Estimates, from a fitted model

For each compound: ML-estimated bulk modulus [gigapascals]; ML-estimated Debye temperature [kelvin]; ML-estimated enthalpy of formation from the elements [eV/atom]; ML-estimated polycrystalline Young's modulus [GPa]
CeCdGa: 65, 245, -0.52, 94
NaCo3O4: 154, 507, -1.5, 178
Ta5Te8: 41.6, 168, -0.43, 61
K0.99Na0.01AlSiO4: 58, 500, -3.1, 86
MnFe12: 149, 447, 0.01, 204
Ba5CuO6: 81, 289, -2.6, 94
WO (tungsten(II) oxide): 268, 392, -1.1, 299
Zr0.95Re0.05Br3.1: 14.5, 145, -1.6, 21.9